{"compound": "AgP3S6", "space_group": "C2", "method": "ML-r²SCAN+rVV10", "remark": "without LO-TO splitting", "maximum zone-center phonon frequency (no LO-TO splitting) [cm^-1]": 593}
{"compound": "Co₃HfO₈", "space_group": "P-1, no. 2", "method": "ML-r2SCAN", "remark": "without LO-TO splitting", "maximum zone-center phonon frequency (no LO-TO splitting) [cm^-1]": 761}